Machine-learning estimates, not calculations

surrogate r2SCAN gives interstitial Mn atoms in the +3 charge state in ZrO2 (tetragonal) a migration enthalpy of 1.72 eV.
ML-predicted HSE06 predicts that a single Nb atom replacing Hf and Ni at a site normally held by Hf side by side in monoclinic HfO2 has a fixed-charge binding energy (q = -2) of 0.17 eV.
surrogate HSE06 gives H at a site normally held by Si adjacent to Sb at a site normally held by Si in c-Si (remark: shallow levels aren't counted) a transition level above valence band (0/-1) of 1.06 eV.
estimated HSE06 gives the As_Si-Zn_C pair in 4H-SiC (remark: shallow levels aren't counted) a thermodynamic charge transition level (0/-1) from the valence band of 1.32 eV.
ML-predicted HSE06 predicts that Cl on the O sublattice immediately neighbouring Be occupying one Al site in corundum (Al2O3) (remark: shallow levels aren't counted) has a +2/+1 thermodynamic level (from VBM) of 0.79 eV.